# A fitted model's guesses for known or invented materials

1. InGaP (In content 62.5%)/Hg<sub>0.0625</sub>Mg<sub>0.9375</sub>S<sub>0.5625</sub>Se<sub>0.4375</sub> heterojunction, (001) orientation, at the in-plane lattice constant of Ge: ML-HSE06 with spin–orbit coupling (remark: this method failed a lab check) electron barrier from the first layer into the second 0.22 eV
2. InAlSb (In content 56.25%)/In<sub>0.625</sub>Al<sub>0.375</sub>As<sub>0.75</sub>P<sub>0.25</sub> heterojunction, (001) orientation, at the in-plane lattice constant of GaAs: ML-HSE06 with spin–orbit coupling (remark: this method failed a lab check) electron barrier from the first layer into the second 0.08 eV
3. germanium/AlGaAs (Al content 87.5%) heterojunction, (001) orientation, at the in-plane lattice constant of Ge: ML-HSE06 with spin–orbit coupling (remark: this method failed a lab check) electron barrier from the first layer into the second 0.04 eV
4. aluminum arsenide/InGaP (In content 81.25%) heterojunction, (001) orientation, at the in-plane lattice constant of GaAs: ML-HSE06 with spin–orbit coupling (remark: this method failed a lab check) electron barrier from the first layer into the second -0.22 eV
5. AlAsSb (Sb content 25%)/InGaP (In content 93.75%) heterojunction, (001) orientation, at the in-plane lattice constant of CdSe: ML-HSE06 with spin–orbit coupling (remark: this method failed a lab check) electron barrier from the first layer into the second -0.45 eV
6. Al<sub>0.1875</sub>Ga<sub>0.8125</sub>P<sub>0.875</sub>Sb<sub>0.125</sub>/InAlP (In content 75%) heterojunction, (001) orientation, at the in-plane lattice constant of InP: ML-HSE06 with spin–orbit coupling (remark: this method failed a lab check) electron barrier from the first layer into the second 0.22 eV
7. indium arsenide/In<sub>0.125</sub>Al<sub>0.875</sub>As<sub>0.3125</sub>Sb<sub>0.6875</sub> heterojunction, (001) orientation, at the in-plane lattice constant of InAs: ML-HSE06 with spin–orbit coupling (remark: this method failed a lab check) electron barrier from the first layer into the second 1.29 eV
8. GaAsP (P content 56.25%)/gallium arsenide heterojunction, (110) orientation, at the in-plane lattice constant of Ge: ML-HSE06 with spin–orbit coupling (remark: this method failed a lab check) electron barrier from the first layer into the second -0.19 eV
9. In0.6875Ga0.3125As/In0.5Al0.5As on InP(110): ML-HSE06 with spin–orbit coupling (remark: this method failed a lab check) electron barrier from the first layer into the second 0.57 eV
10. Al0.9375Ga0.0625Sb/In0.6875Ga0.3125As0.125Sb0.875 on In0.75Al0.25As(001): ML-HSE06 with spin–orbit coupling (remark: this method failed a lab check) electron barrier from the first layer into the second -0.56 eV
11. Al<sub>0.6875</sub>Ga<sub>0.3125</sub>As<sub>0.5</sub>P<sub>0.5</sub>/AlGaP (Al content 12.5%) heterojunction, (001) orientation, at the in-plane lattice constant of Al<sub>0.75</sub>Ga<sub>0.25</sub>As: ML-HSE06 with spin–orbit coupling (remark: this method failed a lab check) electron barrier from the first layer into the second -0.03 eV
12. SiGe (Ge content 90.625%)/Si<sub>0.78125</sub>Ge<sub>0.125</sub>Sn<sub>0.09375</sub> heterojunction, (001) orientation, at the in-plane lattice constant of Si<sub>0.75</sub>Ge<sub>0.25</sub>: ML-HSE06 with spin–orbit coupling (remark: this method failed a lab check) electron barrier from the first layer into the second -0.33 eV
13. Hg0.0625Cd0.0625Zn0.875O/In0.1875Ga0.8125N on Al0.4375Ga0.5625N(0001): ML-HSE06 with spin–orbit coupling (remark: this method failed a lab check) electron barrier from the first layer into the second 0.23 eV
14. Zn0.125Mg0.875S/In0.5Al0.25Ga0.25P on GaP(001): ML-HSE06 with spin–orbit coupling (remark: this method failed a lab check) electron barrier from the first layer into the second -0.27 eV
15. In<sub>0.125</sub>Al<sub>0.1875</sub>Ga<sub>0.6875</sub>As/GaAsSb (Sb content 25%) heterojunction, (001) orientation, at the in-plane lattice constant of GaAs: ML-HSE06 with spin–orbit coupling (remark: this method failed a lab check) electron barrier from the first layer into the second 0.00 eV
16. AlGaAs (Al content 43.75%)/GaAsSb (Sb content 62.5%) heterojunction, (110) orientation, at the in-plane lattice constant of In<sub>0.9375</sub>Ga<sub>0.0625</sub>P: ML-HSE06 with spin–orbit coupling (remark: this method failed a lab check) electron barrier from the first layer into the second 0.10 eV
17. InAsP (P content 25%)/AlGaSb (Al content 37.5%) heterojunction, (110) orientation, at the in-plane lattice constant of InP: ML-HSE06 with spin–orbit coupling (remark: this method failed a lab check) electron barrier from the first layer into the second 0.76 eV
18. CdSeTe (Te content 93.75%)/cadmium telluride heterojunction, (001) orientation, at the in-plane lattice constant of CdTe: ML-HSE06 with spin–orbit coupling (remark: this method failed a lab check) electron barrier from the first layer into the second 0.08 eV
19. InAlAs (In content 62.5%)/AlAsSb (Sb content 62.5%) heterojunction, (001) orientation, at the in-plane lattice constant of InP: ML-HSE06 with spin–orbit coupling (remark: this method failed a lab check) electron barrier from the first layer into the second 0.57 eV
20. indium phosphide/In<sub>0.875</sub>Al<sub>0.125</sub>P<sub>0.8125</sub>Sb<sub>0.1875</sub> heterojunction, (001) orientation, at the in-plane lattice constant of InP: ML-HSE06 with spin–orbit coupling (remark: this method failed a lab check) electron barrier from the first layer into the second 0.09 eV
21. ZnCdSe (Zn content 56.25%)/AlAsP (P content 37.5%) heterojunction, (001) orientation, at the in-plane lattice constant of InP: ML-HSE06 with spin–orbit coupling (remark: this method failed a lab check) electron barrier from the first layer into the second 0.28 eV
22. GaAsSb (Sb content 93.75%)/InPSb (Sb content 56.25%) heterojunction, (001) orientation, at the in-plane lattice constant of In<sub>0.6875</sub>Al<sub>0.3125</sub>Sb: ML-HSE06 with spin–orbit coupling (remark: this method failed a lab check) electron barrier from the first layer into the second -0.08 eV
23. Si<sub>0.59375</sub>Ge<sub>0.28125</sub>Sn<sub>0.125</sub>/SiGe (Ge content 40.625%) heterojunction, (001) orientation, at the in-plane lattice constant of Ge<sub>0.9</sub>Sn<sub>0.1</sub>: ML-HSE06 with spin–orbit coupling (remark: this method failed a lab check) electron barrier from the first layer into the second -0.15 eV
24. GaAsSb (Sb content 43.75%)/InAlSb (In content 12.5%) heterojunction, (110) orientation, at the in-plane lattice constant of AlAs: ML-HSE06 with spin–orbit coupling (remark: this method failed a lab check) electron barrier from the first layer into the second -0.26 eV
25. InGaAs (In content 87.5%)/Al<sub>0.125</sub>Ga<sub>0.875</sub>As<sub>0.1875</sub>Sb<sub>0.8125</sub> heterojunction, (110) orientation, at the in-plane lattice constant of GaSb: ML-HSE06 with spin–orbit coupling (remark: this method failed a lab check) electron barrier from the first layer into the second 0.78 eV
26. Si0.375Ge0.625/Si0.75Ge0.25 on Ge(110): ML-HSE06 with spin–orbit coupling (remark: this method failed a lab check) electron barrier from the first layer into the second -0.24 eV
27. In0.6875Ga0.3125As/Al0.875Ga0.125As on InAs0.625Sb0.375(001): ML-HSE06 with spin–orbit coupling (remark: this method failed a lab check) electron barrier from the first layer into the second 0.78 eV
28. Si0.9375Sn0.0625/In0.0625Al0.8125Ga0.125As on Si0.5Ge0.5(001): ML-HSE06 with spin–orbit coupling (remark: this method failed a lab check) electron barrier from the first layer into the second 0.43 eV
29. SiGe (Ge content 96.875%)/SiGe (Ge content 59.375%) heterojunction, (001) orientation, at the in-plane lattice constant of Si<sub>0.75</sub>Ge<sub>0.25</sub>: ML-HSE06 with spin–orbit coupling (remark: this method failed a lab check) electron barrier from the first layer into the second -0.15 eV
30. In<sub>0.375</sub>Ga<sub>0.625</sub>As<sub>0.8125</sub>Sb<sub>0.1875</sub>/In<sub>0.1875</sub>Al<sub>0.8125</sub>As<sub>0.125</sub>Sb<sub>0.875</sub> heterojunction, (001) orientation, at the in-plane lattice constant of GaSb: ML-HSE06 with spin–orbit coupling (remark: this method failed a lab check) electron barrier from the first layer into the second 1.26 eV
31. Si<sub>0.75</sub>Ge<sub>0.125</sub>Sn<sub>0.125</sub>/In<sub>0.1875</sub>Al<sub>0.8125</sub>As<sub>0.625</sub>Sb<sub>0.375</sub> heterojunction, (110) orientation, at the in-plane lattice constant of Si: ML-HSE06 with spin–orbit coupling (remark: this method failed a lab check) electron barrier from the first layer into the second 0.05 eV
32. Zn0.25Cd0.75Se/AlAs0.375Sb0.625 on GaSb(001): ML-HSE06 with spin–orbit coupling (remark: this method failed a lab check) electron barrier from the first layer into the second 0.91 eV